Predictions of a model fitted to DFT for real and hypothetical materials (not calculations):

With ML-r²SCAN+rVV10 with HSE06 band edges, we obtain for V<sub>2</sub>MoO<sub>8</sub>(010)/Ba<sub>3</sub>Nb<sub>2</sub>O<sub>8</sub>(01-12) a valence band lineup (V<sub>2</sub>MoO<sub>8</sub> measured from Ba<sub>3</sub>Nb<sub>2</sub>O<sub>8</sub>) of 0.14 eV.
Calculations on MgTa<sub>2</sub>O<sub>6</sub>(100)/Si(110), lattice match 3 with ML-r²SCAN+rVV10 with HSE06 band edges yield a valence band lineup (MgTa<sub>2</sub>O<sub>6</sub> measured from Si) of -3.59 eV.
With ML-r²SCAN+rVV10 with HSE06 band edges, we obtain for AuBr(001)/Li<sub>2</sub>CN<sub>2</sub>(213), lattice match 2 a valence band lineup (AuBr measured from Li<sub>2</sub>CN<sub>2</sub>) of -0.17 eV.
Calculations on RbF(100)/PtF<sub>4</sub>(010) with ML-r²SCAN+rVV10 with HSE06 band edges yield a valence band lineup (RbF measured from PtF<sub>4</sub>) of 1.18 eV.
With ML-r²SCAN+rVV10 with HSE06 band edges, we obtain for Nb<sub>2</sub>O<sub>5</sub>(001)/GeS(100) a valence band lineup (Nb<sub>2</sub>O<sub>5</sub> measured from GeS) of -3.60 eV.
With ML-r²SCAN+rVV10 with HSE06 band edges, we obtain for MgB<sub>9</sub>N(0001)/BaF<sub>2</sub>(110) a valence band lineup (MgB<sub>9</sub>N measured from BaF<sub>2</sub>) of 5.06 eV.
Calculations on BaO<sub>2</sub>H<sub>2</sub>(001)/MoSe<sub>2</sub>(0001) with ML-r²SCAN+rVV10 with HSE06 band edges yield a valence band lineup (BaO<sub>2</sub>H<sub>2</sub> measured from MoSe<sub>2</sub>) of -0.69 eV.
With ML-r²SCAN+rVV10 with HSE06 band edges, we obtain for Fm-3m BaF2(110) on I41/amd Mg2NF(001) a valence band lineup (BaF<sub>2</sub> measured from Mg<sub>2</sub>NF) of -4.95 eV.
With ML-r²SCAN+rVV10 with HSE06 band edges, we obtain for C2/m Lu2Si2O7(110) on C2/c LaNbO4(010) a valence band lineup (Lu<sub>2</sub>Si<sub>2</sub>O<sub>7</sub> measured from LaNbO<sub>4</sub>) of 0.07 eV.
With ML-r²SCAN+rVV10 with HSE06 band edges, we obtain for Sr<sub>3</sub>P<sub>2</sub>O<sub>8</sub>(0001)/As<sub>2</sub>Te<sub>3</sub>(001), lattice match 2 a valence band lineup (Sr<sub>3</sub>P<sub>2</sub>O<sub>8</sub> measured from As<sub>2</sub>Te<sub>3</sub>) of -1.42 eV.
With ML-r²SCAN+rVV10 with HSE06 band edges, we obtain for a K2PtCl6(100) [Fm-3m]/SiO2(10-11) [P3_221] stack, fit 2 a valence band lineup (K<sub>2</sub>PtCl<sub>6</sub> measured from SiO<sub>2</sub>) of 3.08 eV.
With ML-r²SCAN+rVV10 with HSE06 band edges, we obtain for PbS(100)/SiGe(110) a valence band lineup (PbS measured from SiGe) of -0.18 eV.
With ML-r²SCAN+rVV10 with HSE06 band edges, we obtain for AlGaAs<sub>2</sub>(100) [zincblende (110)]/InGaZnO<sub>4</sub>(11-20) a valence band lineup (AlGaAs<sub>2</sub> measured from InGaZnO<sub>4</sub>) of 2.54 eV.
With ML-r²SCAN+rVV10 with HSE06 band edges, we obtain for Ar(100)/Ge(100), lattice match 2 a valence band lineup (Ar measured from Ge) of -6.45 eV.
With ML-r²SCAN+rVV10 with HSE06 band edges, we obtain for Cu<sub>3</sub>NbS<sub>4</sub>(110)/KAuO<sub>2</sub>(010) a valence band lineup (Cu<sub>3</sub>NbS<sub>4</sub> measured from KAuO<sub>2</sub>) of 0.63 eV.
Calculations on SrY<sub>2</sub>O<sub>4</sub>(001)/Sr<sub>3</sub>Sn<sub>2</sub>O<sub>7</sub>(100) with ML-r²SCAN+rVV10 with HSE06 band edges yield a valence band lineup (SrY<sub>2</sub>O<sub>4</sub> measured from Sr<sub>3</sub>Sn<sub>2</sub>O<sub>7</sub>) of 0.29 eV.